| Formula | Symmetry | Method | Refraction index |
|---|---|---|---|
| CaMnTe2 | #166 | ML-r²SCAN | 2.82 |
| AgCoLaF6 | #163 | ML-HSE | 1.530 |
| PbAu2SnSe4 | #23 | ML-HSE | 2.99 |
| CsK2Dy(NO4)2 | P-3m1 | ML-r2SCAN, of the electrons alone, at long wavelengths | 1.618 |